ML-r2SCAN predicts that Ni2IrPt2 (R-3m, no. 166) has a vF,rms of 4.23 ×10⁵ m/s. ML-r2SCAN predicts that HfPtPdSn (F-43m, no. 216) has a vm of 1.49 km s⁻¹. ML-r2SCAN predicts that BaRhIrAs2 (I-4m2, no. 119) has a vF,rms of 5.12 ×10⁵ m/s. ML-r²SCAN+U shifted to the HSE06 gap gives GeCeCl5 (C2/c, no. 15) an Abbe number of 39.9.